# Values estimated by a neural network for materials that may not exist

With ML-DFT (r2SCAN), we obtain for LuCu2O4 (C2/c) (at 300 K) a percent 4-phonon contribution to τ⁻¹ of heat-carrying phonons of 3.22.
Calculations on Ge3 La5 N9 (Aea2) with ML-DFT (r2SCAN) yield an ε_ion of 24.0.